Calculated results with some random noise added

Crystal, System, Functional, Remark, Complex binding energy (positive if bound) for (Zr_Hf–V_Hf)^-1 from Zr_Hf^0 + V_Hf^-1 [eV]
ferroelectric orthorhombic HfO2, Hf vacancy paired with a Zr-for-Hf substitution (VHf–ZrHf), approximate hybrid DFT (HSE06), the host may rearrange around Zr_Hf–v_Hf(-1); Zr_Hf–v_Hf can rearrange into a lower defect; the host may rearrange around v_Hf(-1); v_Hf can rearrange into a lower defect, -0.02